Surrogate-model predictions for possibly hypothetical materials:

- film of MoOs on a-ZrO$_2$: ML-r2SCAN (remark: a learned potential made the glass) unrelaxed work of separation 2.97 J/m²
- crystalline VN on amorphous ZrO2 with 2 O/nm² between them: ML-r2SCAN (remark: a learned potential made the glass) unrelaxed work of separation 3.14 J/m²
- film of IrSi on a-ZrO$_2$: ML-r2SCAN (remark: a learned potential made the glass) unrelaxed work of separation 2.07 J/m²
- film of largely disordered Au$_3$Ca on a-Al$_2$O$_3$: ML-r2SCAN (remark: a learned potential made the glass) unrelaxed work of separation 1.83 J/m²
- film of Nb$_3$Y on a-ZrO$_2$: ML-r2SCAN (remark: a learned potential made the glass) unrelaxed work of separation 3.82 J/m²
- film of CuPd on a-HfO$_2$: ML-r2SCAN (remark: a learned potential made the glass) unrelaxed work of separation 1.28 J/m²
- film of In$_3$Mo on a-HfO$_2$: ML-r2SCAN (remark: a learned potential made the glass) unrelaxed work of separation 0.54 J/m²
- film of largely disordered PbTi on a-HfSiO$_4$: ML-r2SCAN (remark: a learned potential made the glass) unrelaxed work of separation 0.93 J/m²
- film of crystalline Ti$_3$HfN$_4$ on a-HfO$_2$: ML-r2SCAN (remark: a learned potential made the glass) unrelaxed work of separation 2.01 J/m²
- film of crystalline Ru$_3$Sc on a-ZrO$_2$: ML-r2SCAN (remark: a learned potential made the glass) unrelaxed work of separation 3.89 J/m²
- film of crystalline W$_3$Ag on a-HfSiO$_4$: ML-r2SCAN (remark: a learned potential made the glass) unrelaxed work of separation 1.56 J/m²
- film of Pb$_3$Tc on a-SiO$_2$: ML-r2SCAN (remark: a learned potential made the glass) unrelaxed work of separation 0.05 J/m²
- film of crystalline TaC on a-Al$_2$O$_3$: ML-r2SCAN (remark: a learned potential made the glass) unrelaxed work of separation 1.45 J/m²
- film of crystalline Nb$_3$VN$_4$ on a-Al$_2$O$_3$, with 7 O/nm² at the interface: ML-r2SCAN (remark: a learned potential made the glass) unrelaxed work of separation 3.20 J/m²
- film of Lu$_3$Zr on a-ZrO$_2$, with 2 O/nm² at the interface: ML-r2SCAN (remark: a learned potential made the glass) unrelaxed work of separation 4.93 J/m²
- film of crystalline Tc$_3$PtN$_4$ on a-ZrO$_2$, with 4.5 O/nm² at the interface: ML-r2SCAN (remark: a learned potential made the glass) unrelaxed work of separation 3.37 J/m²
- film of OsTi on a-Al$_2$O$_3$, with 7 O/nm² at the interface: ML-r2SCAN (remark: a learned potential made the glass) unrelaxed work of separation 2.76 J/m²
- Mo3W on amorphous Al2O3: ML-r2SCAN (remark: a learned potential made the glass) unrelaxed work of separation 2.32 J/m²
- Tc3Sc on amorphous Al2O3: ML-r2SCAN (remark: a learned potential made the glass) unrelaxed work of separation 3.21 J/m²
- film of crystalline Nb$_3$HfN$_4$ on a-HfO$_2$: ML-r2SCAN (remark: a learned potential made the glass) unrelaxed work of separation 2.02 J/m²
- film of Cr$_3$Ti on a-HfO$_2$, with 7 O/nm² at the interface: ML-r2SCAN (remark: a learned potential made the glass) unrelaxed work of separation 3.37 J/m²
- film of crystalline Y on a-ZrO$_2$: ML-r2SCAN (remark: a learned potential made the glass) unrelaxed work of separation 5.00 J/m²
- film of crystalline Hf$_3$MoC$_4$ on a-ZrO$_2$, with 7 O/nm² at the interface: ML-r2SCAN (remark: a learned potential made the glass) unrelaxed work of separation 3.43 J/m²
- film of Ga$_3$Zr on a-Al$_2$O$_3$, with 7 O/nm² at the interface: ML-r2SCAN (remark: a learned potential made the glass) unrelaxed work of separation 2.72 J/m²